LiSi2Sb3(010) [No. 36]
functional: ML-r²SCAN+rVV10
surface energy γ: 0.56 J m-2

GaCo2Zr2(011) [No. 71]
functional: ML-r²SCAN
surface energy γ: 2.01 J m-2